Properties predicted by machine learning for known or invented materials (not simulated directly):

CuAlZrS4 (P4122) by ML-r2SCAN -> hole mass 0.95 m_e
(ClF2)(RbF4) (P21/c) by ML-r2SCAN+rVV10 -> hole mass 17.2 m_e
CuSr4F10 (C2/m) by ML-r2SCAN -> hole mass 28.2 m_e
KB3SeO7 (P21/c) by ML-r2SCAN+U -> hole mass 10.3 m_e